Al0.5625Ga0.4375As0.3125P0.6875/Al0.125Ga0.875P on GaP(001) was studied in ML-HSE06 with spin–orbit coupling (remark: this method failed a lab check), where its hole barrier from the first layer into the second equals 0.0 eV.
Within ML-HSE06 with spin–orbit coupling, the interface of InxGa1−xAs (x = 0.1875) with CdS, strained to InP (001) (remark: this method failed a lab check) is found to have a hole barrier from the first layer into the second of 1.4 eV.
the interface of InAs with InxAl1−xSb (x = 0.25), strained to InP (001) was studied in ML-HSE06 with spin–orbit coupling (remark: this method failed a lab check), where its hole barrier from the first layer into the second equals -0.5 eV.
Within ML-HSE06 with spin–orbit coupling, the interface of InxGa1−xAs (x = 0.0625) with Si1−xGex (x = 0.84375), strained to GaAs (110) (remark: this method failed a lab check) is found to have a hole barrier from the first layer into the second of -0.4 eV.
the interface of In0.0625Al0.9375P0.9375Sb0.0625 with In0.25Al0.0625Ga0.6875P, strained to GaAs (001) was studied in ML-HSE06 with spin–orbit coupling (remark: this method failed a lab check), where its hole barrier from the first layer into the second equals -0.2 eV.
Within ML-HSE06 with spin–orbit coupling, the interface of In0.0625Al0.0625Ga0.875N with AlN, strained to GaN (0001) (remark: this method failed a lab check) is found to have a hole barrier from the first layer into the second of 0.5 eV.
CdS0.375Te0.625/CdTe on CdTe(110) was studied in ML-HSE06 with spin–orbit coupling (remark: this method failed a lab check), where its hole barrier from the first layer into the second equals -0.1 eV.
Within ML-HSE06 with spin–orbit coupling, the interface of Ge1−xSnx (x = 0.09375) with GaAs, strained to Si0.75Ge0.25 (001) (remark: this method failed a lab check) is found to have a hole barrier from the first layer into the second of 0.8 eV.
Within ML-HSE06 with spin–orbit coupling, the interface of GaAs1−xSbx (x = 0.5) with InxAl1−xAs (x = 0.3125), strained to GaAs (001) (remark: this method failed a lab check) is found to have a hole barrier from the first layer into the second of 0.9 eV.
the interface of ZnS1−xSex (x = 0.6875) with ZnxMg1−xSe (x = 0.25), strained to GaAs (001) was studied in ML-HSE06 with spin–orbit coupling (remark: this method failed a lab check), where its hole barrier from the first layer into the second equals 0.4 eV.
Within ML-HSE06 with spin–orbit coupling, the interface of InxGa1−xAs (x = 0.4375) with In0.125Al0.75Ga0.125As0.5625Sb0.4375, strained to InP (001) (remark: this method failed a lab check) is found to have a hole barrier from the first layer into the second of 0.0 eV.
Within ML-HSE06 with spin–orbit coupling, the interface of ZnS with AlxGa1−xAs (x = 0.25), strained to GaAs (110) (remark: this method failed a lab check) is found to have a hole barrier from the first layer into the second of -1.3 eV.
Within ML-HSE06 with spin–orbit coupling, the interface of AlAs1−xSbx (x = 0.9375) with In0.75Al0.25As0.625P0.375, strained to InP (001) (remark: this method failed a lab check) is found to have a hole barrier from the first layer into the second of 0.7 eV.
the interface of In0.1875Al0.75Ga0.0625As with InxAl1−xP (x = 0.75), strained to AlAs0.25Sb0.75 (110) was studied in ML-HSE06 with spin–orbit coupling (remark: this method failed a lab check), where its hole barrier from the first layer into the second equals 0.2 eV.
AlAs0.375Sb0.625/In0.75Al0.125Ga0.125As on In0.25Al0.75As(001) was studied in ML-HSE06 with spin–orbit coupling (remark: this method failed a lab check), where its hole barrier from the first layer into the second equals 0.2 eV.
the interface of AlAs1−xSbx (x = 0.5) with InxAl1−xP (x = 0.1875), strained to MgS0.5Te0.5 (110) was studied in ML-HSE06 with spin–orbit coupling (remark: this method failed a lab check), where its hole barrier from the first layer into the second equals 0.5 eV.